These calculated values have been blurred a little, so none is exact.

The approximate r²SCAN data give the upper limit of the migration energy for three-dimensional diffusion for Pd_i migration in ordered ferroelectric Hf0.5Zr0.5O2 (Pc, No. 7, q = 0) as 2.31 eV.
Applied to the largely disordered Sc3Ni/HfO2 interface, with 4.5 O/nm² at the interface (remark: a learned potential made the glass), approximate r²SCAN gives the work of separation W_sep without relaxation as 3.74 J m⁻².
Applied to a pair made of an Al atom occupying a Ti lattice site and an interstitial H atom (Al_Ti–H_i) in tetragonal O3SrTi (I4/mcm, No. 140) (remark: sensitive to the host's soft mode; the perfect host can distort, which the reference lacks), approximate HSE06 gives the binding energy (neutral pair from neutral constituents, > 0 is attractive) as 2.55 eV.
In the case of a pair made of a Cl atom occupying a C lattice site and a vanadium atom occupying a Si lattice site in 4H-CSi (remark: Cl_C–vanadium_Si(+4) may not be converged; at or just beyond a band edge in HSE06), the E(4+/3+) - E_VBM from approximate r²SCAN is about 0.0 eV.
Note on a pair made of a N atom occupying an O lattice site and a Sb atom occupying a Sn lattice site (NO–SbSn) in rutile O2Sn (P42/mnm, No. 136): E_CBM - E(+/0) with approximate HSE06 is 0.80 eV.
Next is V_Ga-mediated Mg_Ga diffusion in wurtzite GaN (P63mc, No. 186, q = -4) (remark: The guest and the vacancy have formal charges of one sign, so they may repel, and be kept together only by the definition), where approximate r²SCAN puts the upper limit of the migration energy for three-dimensional diffusion at about 1.85 eV.
Density functional theory with approximate r²SCAN puts the band alignment shift δ(E_Ge − E_Si) for O_i at the Ge/Si(111) heterointerface (1.95×10¹⁴ per cm²) at -0.05 eV.
Result for a pair made of substitutional Ga and substitutional In (GaSi–InSi) in diamond cubic Si (Fd-3m, No. 227), approximate r²SCAN level, lowest energy found at a separation of 5.45 Å relative to the nearest-neighbor pair (charge state -2): about -0.5 eV.
Based on approximate r²SCAN+rVV10 with HSE06 band edges, the ΔE_c (SrHfO3 relative to Ga2AsP) for SrHfO3(001) on top of Ga2AsP(100) [zincblende (110)] is estimated at about 0.8 eV.
Q: What is the approximate HSE06 binding energy (neutral pair from neutral constituents, > 0 is attractive) for a pair made of an interstitial H atom and an O self-interstitial (H_i–O_i) in ferroelectric orthorhombic HfO2? A: 2.85 eV.
Our approximate r²SCAN with HSE06 band edges estimate of the hole injection barrier for CdSe(10-10) covered by Fe3Si (remark: this method failed a lab check: a barrier's change between two contacts on one III–V crystal; this method failed a lab check: a barrier's change between two nitrides or other such compounds on Si or Ge) is 1.68 eV.
For a system consisting of a pair made of a Sr atom occupying a La lattice site and an interstitial H atom (Sr_La–H_i) in rhombohedral AlLaO3, the approximate PBE0 binding energy (Sr_La^- + H_i^- → (Sr_La–H_i)^2-, > 0 is attractive) is about 0.0 eV.
Approximate HSE06 predicts the binding energy (Ge_C^0 + S_C^0 → (Ge_C–S_C)^0, > 0 is attractive) for a pair made of substitutional Ge and substitutional S (GeC–SC) in diamond (C) to be -0.33 eV.
In approximate HSE06, the metastable E_CBM - E(0/-) associated with a pair made of a Ge atom occupying a Ga lattice site and a Ga-site vacancy (GeGa–VGa) in monoclinic Ga2O3 is 2.56 eV.
Using approximate HSE06, we find that the energy change on moving the impurity from the interior of GaN to the interior of AlN for Cu as an interstitial at the interface of AlN on GaN(0001) (2.85×10¹⁴ per cm²) is 0.84 eV.
For reference, the approximate r²SCAN binding energy (Al_Ga^0 + N_O^4+ → (Al_Ga–N_O)^4+, > 0 is attractive) for a pair made of an Al atom occupying a Ga lattice site and a N atom occupying an O lattice site (AlGa–NO) in beta-Ga2O3 (remark: Al_Ga–N_O(+4) has rearranged away from the named sites; the host may rearrange around Al_Ga–N_O(+4)) is about 0.2 eV.
